Surrogate-model predictions

Compound	Space group	System	Functional	Remark	Result
2H-molybdenum disulfide	P63/mmc	Ti_Mo-Hf_Mo associate	ML-estimated DFT-HSE06	shallow levels aren't counted	transition level ε(1−/2−) measured from the VBM 0.51 eV
GaN (gallium nitride)	-	V_Ga-Ga_N associate	ML-estimated DFT-HSE06	shallow levels aren't counted	transition level ε(0/1−) measured from the VBM 2.28 eV
monoclinic zirconia	P21/c	N_i-Mg_Zr associate	ML-predicted DFT-HSE06	shallow levels aren't counted	transition level ε(0/1−) measured from the VBM 2.64 eV
bixbyite yttrium oxide	-	N_O-N_O associate	ML-estimated DFT-HSE06	shallow levels aren't counted	transition level ε(3+/2+) measured from the VBM 2.13 eV
corundum (alumina)	-	Y_Al-Mo_Al associate	surrogate DFT-HSE06	shallow levels aren't counted	transition level ε(0/1−) measured from the VBM 6.1 eV
4H-silicon carbide	-	substitutional vanadium on the silicon site adjacent to substitutional titanium on the silicon site	ML-estimated DFT-HSE06	shallow levels aren't counted	transition level ε(1+/0) measured from the VBM 1.06 eV
HfO2 (hafnium oxide)	Pca21	Re_Hf-N_O associate	ML-DFT-HSE06	shallow levels aren't counted	transition level ε(1+/0) measured from the VBM 3.2 eV
β-gallium oxide	C2/m	Hf_Ga-B_Ga associate	ML-predicted DFT-HSE06	shallow levels aren't counted	transition level ε(2+/1+) measured from the VBM 0.28 eV
AlN (aluminum nitride)	-	O_N-O_N associate	ML-predicted DFT-HSE06	shallow levels aren't counted	transition level ε(0/2−) measured from the VBM 5.57 eV
anatase titanium dioxide	-	Sc_Ti-As_O associate	surrogate DFT-HSE06	shallow levels aren't counted	transition level ε(6+/4+) measured from the VBM 1.68 eV
Si (silicon)	-	C_i-Pd_Si associate	ML-DFT-HSE06	shallow levels aren't counted	transition level ε(0/1−) measured from the VBM 0.75 eV
ordered Hf0.5Zr0.5O2	Pc	H_i-Hf_Zr associate, an ordered alloy	estimated DFT-HSE06	shallow levels aren't counted	transition level ε(1−/2−) measured from the VBM 5.32 eV
rhombohedral lanthanum aluminate	R-3c	Co_i-Ca_Al associate	surrogate DFT-HSE06	shallow levels aren't counted	transition level ε(1+/0) measured from the VBM 2.72 eV
alpha-quartz silica	-	Si_i-P_Si associate	estimated DFT-HSE06	shallow levels aren't counted	transition level ε(1+/0) measured from the VBM 5.62 eV
hexagonal boron nitride	-	K_i-C_B associate	ML-estimated DFT-HSE06	shallow levels aren't counted	transition level ε(1+/0) measured from the VBM 3.55 eV
β-silicon nitride	-	Sn_Si-Si_N associate	ML-estimated DFT-HSE06	shallow levels aren't counted	transition level ε(2+/1+) measured from the VBM 1.53 eV
bixbyite indium oxide	Ia-3	Fe_i-P_O associate	ML-estimated DFT-HSE06	shallow levels aren't counted	transition level ε(5+/3+) measured from the VBM 1.1 eV
ZnO (zinc oxide)	-	O_Zn-Ga_Zn associate	ML-predicted DFT-HSE06	shallow levels aren't counted	transition level ε(0/1−) measured from the VBM 1.99 eV
GaP (gallium phosphide)	-	F_P-Cd_Ga associate	ML-predicted DFT-HSE06	shallow levels aren't counted	transition level ε(0/1−) measured from the VBM 1.49 eV
Ge (germanium)	-	Li_i-Bi_Ge associate	estimated DFT-HSE06	shallow levels aren't counted	transition level ε(2+/0) measured from the VBM 0.58 eV
zincblende zinc sulfide	F-43m	P_S-Ge_Zn associate	surrogate DFT-HSE06	shallow levels aren't counted	transition level ε(1+/1−) measured from the VBM 2.34 eV
hexagonal germanium dioxide	-	Fe_Ge-C_O associate	ML-DFT-HSE06	shallow levels aren't counted	transition level ε(3+/2+) measured from the VBM 0.77 eV
wurtzite beryllium oxide	-	Se_O-S_O associate	ML-predicted DFT-HSE06	shallow levels aren't counted	transition level ε(2+/1+) measured from the VBM 1.63 eV
rutile SnO2	P42/mnm	Mg on Sn's site next to interstitial Cu	ML-DFT-HSE06	shallow levels aren't counted	transition level ε(1+/0) measured from the VBM 1.17 eV